Formula; Space group; Theory; max. longitudinal piezo voltage constant g [mV m/N]
monoclinic Cd₅V₂O₁₂ (cadmium vanadium oxide); C2; ML-PBEsol+U; 119
BeCu3O4; P3m1; ML-r2SCAN meta-GGA; 25
Y3CuGeS7; P63; ML-r2SCAN meta-GGA; 231
tetragonal CuSn₂GaSe₄ (copper tin gallium selenide); I4̄2m; ML-r2SCAN meta-GGA; 60
tetragonal SrCrSiAg₂SbS₇; P4bm; ML-r2SCAN meta-GGA; 98
monoclinic Mg₂Be₂ZnCdS₆; P2; ML-r2SCAN+rVV10 and r2SCAN; 43
hexagonal Dy₃WO₆(GdO₃); P6₃; ML-r2SCAN meta-GGA; 22
rhombohedral RaSrTeS; R3m; ML-r2SCAN+rVV10 and r2SCAN; 18
monoclinic NbGa₄Cl₃O₇; C2; ML-r2SCAN+rVV10 and r2SCAN; 47
PbBi2S4; P-6; ML-r2SCAN+rVV10 and r2SCAN; 59
CaPd2SnO6; Amm2; ML-r2SCAN meta-GGA; 45
trigonal InGaVF₆ (indium gallium vanadium fluoride); P312; ML-r2SCAN+U and HSE06; 23